Predictions of a model fitted to DFT (not simulated directly)

Within ML-r²SCAN+U, a Ca₂CoMoO₆(001) slab (C2/m) is found to have an E_surf of 1.16 J m-2.
Within ML-r²SCAN, a Mo₂GaC(101̄0) slab (P6₃/mmc) is found to have an E_surf of 1.76 J m-2.
Within ML-HSE, Li8As2O (I41md) is found to have a predicted VBM–CBM gap of 2.27 eV.
Pb₂NbSe₂ (R3m) was studied in ML-r²SCAN+rVV10, where its modulus of elasticity in shear equals 18.5 GPa.
A neutral missing O atom in Rb₂Ge₂O₃ (I2₁3) (O-rich limit) was studied in ML-r²SCAN, where its energy of formation equals 4.49 eV.
The Ba–Rh antisite pair in BaRh₃ (R3̄m) (charge: 0) was studied in ML-r²SCAN, where its defect formation energy E_form of a closely spaced antisite pair equals 3.15 eV.
Within an ML model of a dielectric-dependent hybrid + SOC, the β-Ga₂O₃/β-Al₀.₂₅In₀.₅Ga₁.₂₅O₃ interface, coherently strained to (2̄01)-oriented β-In₀.₂₅Ga₁.₇₅O₃ (remark: this method failed a lab check) is found to have a band offset VBM(β-Ga₂O₃) − VBM(β-Al₀.₂₅In₀.₅Ga₁.₂₅O₃) of -0.27 eV.
Within ML-r²SCAN, the a-SiO₂/a-HfO₂ interface with Sn–Dy oxide interlayer (cation ratio 75:25) (remark: a learned potential made the glass; this method failed a lab check; the HfO2 is largely crystalline) is found to have a shift in threshold voltage of -0.101 V.
indium-tin-selenium glass (48 at.% In, 39 at.% Sn and 13 at.% Se) was studied in ML-r²SCAN+rVV10 (remark: a learned potential made the glass), where its elastic modulus equals 41.6 GPa.
Within ML-RPBE, the (210) surface of Ag2CuBi (Fm-3m) is found to have an energy of carbon adsorption with the revised Perdew–Burke–Ernzerhof (RPBE) functional of 4.01 eV.
Within ML-r²SCAN, a Cs₂KInSb₂(112) slab (Ibam) is found to have an E_surf of 0.22 J m-2.
ZrNCl monolayer on an Ag(111) electrode was studied in ML-r²SCAN+rVV10, where its unrelaxed work of adhesion equals 0.42 J m-2.
germanium-selenium-sulfur glass (3 at.% Ge, 84 at.% Se and 13 at.% S) was studied in ML-r²SCAN+rVV10 (remark: a learned potential made the glass), where its mass density equals 3.92 g/cm³.
A neutral missing N atom in Ta₂BiN (P6₃/mmc) (N-rich limit) was studied in ML-r²SCAN, where its energy of formation equals 2.39 eV.
Within ML-r²SCAN, LiScSi2O6 (C2/c) is found to have a predicted VBM–CBM gap of 5.70 eV.
Ru and Fe on each other's sites in Fe3RuO6 (Cmc21) (charge: 0) was studied in ML-r²SCAN, where its defect formation energy E_form of a closely spaced antisite pair equals 0.28 eV.
Within ML-r²SCAN+rVV10, Zn(0001) on MoB2(01−12) (rhombohedral MoB2 structure) (remark: this method failed a lab check) is found to have an ideal work of separation of 2.52 J m-2.
A Mg substitutional on In in In₂O₃ (C2/m) was studied in ML-r²SCAN with HSE06 band edges (remark: further charges may be stable), where its trap level Et − Ev (0/-1) equals 0.95 eV.
a Sc₃Bi₂Te(101̄) slab (C2/m) was studied in ML-r²SCAN+rVV10, where its E_surf equals 0.61 J m-2.
Within ML-r²SCAN, a Ti₄IrSb₂(001) slab (I4/mcm) is found to have a ΔE_CH₃* (r2SCAN) of -0.09 eV.
Within ML-HSE, YZrTlBi₁₂O₂₃ (Cm) is found to have a predicted VBM–CBM gap of 2.71 eV.
Within ML-r²SCAN+rVV10, NbSe₂(0001) [P6₃/mmc] on a PdGa(100) [P2₁3] substrate (remark: this method failed a lab check) is found to have an ideal work of separation of 1.05 J m-2.
Within ML-r²SCAN, a Dy₃Ga₈(107̄) slab (C2/m) is found to have a work function Φ of 4.11 eV.
P6/mmm YSi2(10-10) on I-42m Cu2HgGeS4(001) was studied in ML-r²SCAN+rVV10 with HSE06 band edges (remark: this method failed a lab check), where its Schottky barrier Φn equals 0.23 eV.
Within ML-r²SCAN with HSE06's shift, amorphous Al68Ir32 oxynitride with 5% N (remark: a learned potential made the glass; this method failed a lab check) is found to have a predicted Tauc band gap of 4.14 eV.
Within ML-r²SCAN+U, Si2MoO6 (P42/mcm) (remark: without LO-TO splitting) is found to have a highest phonon wavenumber at q = 0 (without LO–TO splitting) of 1103 cm^-1.
Within ML-r²SCAN+rVV10 with HSE06 band edges, the RhTe(101̄1) [P6₃/mmc]/MgAl₂Se₄(0001) [R3̄m] contact (remark: this method failed a lab check) is found to have a Schottky barrier Φn of 0.73 eV.
Within ML-r²SCAN, a SrMgLu₂O₅(110) slab (C2/c) is found to have an E_vac − E_VBM of 4.90 eV.
Within ML-r²SCAN+rVV10, amorphous Zr81Sn11As8 oxide (remark: a learned potential made the glass) is found to have an elastic modulus of 131 GPa.
Within ML-HSE, PtSbAs (Pbca) is found to have a predicted VBM–CBM gap of 0.40 eV.
AgAuZn₃ (Cmcm) was studied in ML-r²SCAN, where its room-temperature resistivity equals 8.8 μΩ-cm.